These calculated values have been blurred a little, so none is exact

Compound  System  Functional  Remark  Result
bulk 2H-WS2  interstitial gold diffusion, q=+1  approximate r2SCAN  r2SCAN's barrier changed by -0.10 eV from the smaller supercell to the larger, so it may not be converged in the cell's size  (0 0 1) in-plane migration barrier 0.2 eV
Ge  interstitial chlorine diffusion, q=+1  approximate r2SCAN  -  ΔE_m for 3D migration 1.51 eV